According to ML-r²SCAN, monoclinic LaSiTe3 in P21/c (remark: without LO-TO splitting) has a maximum zone-center phonon frequency (no LO-TO splitting) of 452 cm-1.

According to ML-r²SCAN, the interface between Al3Cr and a-HfO2 (remark: a learned potential made the glass; this method failed a lab check) has an effective metal work function of 3.4 eV.